Sr3Ge2O5S2 (P4/mmm, tetragonal) was studied in ML-r2SCAN+rVV10, without spin-orbit coupling, over all directions, where its m_e* equals 0.251 m₀.